Estimated by a model fitted to DFT

| crystal | functional | remark | work of separation W_sep [J/m²] |
|---|---|---|---|
| ScB2(11-20) [P6/mmm] on top of AgLaOS(001) [P4/nmm] | ML-r2SCAN+rVV10 | this method failed a lab check: work of separation | 2.33 |
| Nb2Se3(10-1) [P21/m] on top of Sr3SiO5(110) [P4/ncc] | ML-r2SCAN+rVV10 | this method failed a lab check: work of separation | 0.99 |
| YMg(100) [Pm-3m] on top of AgLaOS(001) [P4/nmm] | ML-r2SCAN+rVV10 | this method failed a lab check: work of separation | 3.17 |
| Pnma MoGe2(101) on Pnma IrGe(011) | ML-r2SCAN+rVV10 | - | 3.19 |
| Pbam PbZrO3(001) on I-42m Cu2HgSiTe4(001) | ML-r2SCAN+rVV10 | - | 0.75 |
| HfC(100) [Fm-3m] on top of K2Te(110) [Fm-3m] | ML-r2SCAN+rVV10 | this method failed a lab check: work of separation | 0.45 |
| Ni2Si(100) [Pnma] on top of Fe(110) [Im-3m] | ML-r2SCAN+rVV10 | - | 4.23 |
| CuSe2(101) [Pnnm] on top of MnO2(100) [P42/mnm] | ML-r2SCAN+rVV10 | this method failed a lab check: work of separation | 0.67 |
| KI(110) [Fm-3m] on top of TaON(100) [P21/c] | ML-r2SCAN+rVV10 | - | 0.43 |
| Fd-3m LaRh2(111) on R-3c Ni3C(10-14) | ML-r2SCAN+rVV10 | - | 3.31 |
| Sr(10-10) [P63/mmc] on top of Cu(100) [Fm-3m] | ML-r2SCAN+rVV10 | - | 1.88 |
| YSb(100) [Fm-3m] on top of SrCuAs(0001) [P63/mmc] | ML-r2SCAN+rVV10 | this method failed a lab check: work of separation | 0.61 |
| MoP(10-10) [P-6m2] on top of CuAl(001) [C2/m] | ML-r2SCAN+rVV10 | - | 2.2 |
| ZrTe(10-10) [P-6m2] on top of Ag2BaS2(0001) [P-3m1] | ML-r2SCAN+rVV10 | this method failed a lab check: work of separation | 0.59 |
| CuAu(101) deposited on GaPO4(01−12) | ML-r2SCAN+rVV10 | this method failed a lab check: a work of adhesion's change between two substrates | 0.84 |
| P-3m1 ZrTe2(0001) on I4/mmm TaNi2(110) | ML-r2SCAN+rVV10 | - | 1.57 |
| LiPd(0001) [P-6m2] on top of LaSn3(110) [Pm-3m] | ML-r2SCAN+rVV10 | - | 2.16 |
| P63/mmc Re(0001) on R-3c TeO3(0001) | ML-r2SCAN+rVV10 | this method failed a lab check: work of separation | 5.61 |
| DyH2(111) [Fm-3m] on top of CuGaS2(101) [I-42d] | ML-r2SCAN+rVV10 | this method failed a lab check: work of separation | 1.52 |
| NbN(100) [Fm-3m] on top of SrO(100) [Fm-3m] | ML-r2SCAN+rVV10 | this method failed a lab check: work of separation | 1.16 |
| Hf(0001) [P63/mmc] on top of GaP(110) [F-43m] | ML-r2SCAN+rVV10 | this method failed a lab check: work of separation | 2.83 |
| TiN(001) deposited on TaB(101) | ML-r2SCAN+rVV10 | this method has passed no lab check, and failed one on pairs that react | 2.11 |
| I4/m Nb5Se4(100) on Pm-3m ZrRu(110) | ML-r2SCAN+rVV10 | - | 1.71 |
| Nb3Au(100) [Pm-3n] on top of Bi2Ru2O7(111) [Fd-3m] | ML-r2SCAN+rVV10 | - | 4.19 |
| Pm-3m YPt3(110) on P63/mmc MnSb(10-10) | ML-r2SCAN+rVV10 | - | 3.27 |
| MnAl(001) [P4/mmm] on top of MgH2(100) [P42/mnm] | ML-r2SCAN+rVV10 | this method failed a lab check: work of separation | 1.48 |
| P-31m Li2ZrF6(10-10) on Pbcn AlTaO4(010) | ML-r2SCAN+rVV10 | - | 1.35 |
| P6/mmm NdGa2(0001) on P63/mmc WS2(0001) | ML-r2SCAN+rVV10 | this method failed a lab check: work of separation | 1.28 |
| Ti3AlN(110) [Pm-3m] on top of Ta5Ge3(110) [I4/mcm] | ML-r2SCAN+rVV10 | - | 4.36 |
| PtSi(100) [Pnma] on top of Ru2B3(10-12) [P63/mmc] | ML-r2SCAN+rVV10 | - | 3.4 |
| ScSe(100) [Fm-3m] on top of YRh2(111) [Fd-3m] | ML-r2SCAN+rVV10 | - | 2.07 |
| NdPO4(010) [P21/c] on top of LiBr(110) [Fm-3m] | ML-r2SCAN+rVV10 | - | 0.51 |